Estimated by a model fitted to DFT

Ni(111) in contact with PbF₂(110) (fluorite type) | ML-predicted r²SCAN+rVV10 (remark: this method failed a lab check: a work of adhesion's change between two substrates) | separation work: 0.74 J/m^2
cubic TiIr₃(100) deposited on orthorhombic BaI₂(100) | ML-predicted r²SCAN+rVV10 (remark: this method failed a lab check: work of separation) | ideal work of separation (W_sep): 0.99 J/m^2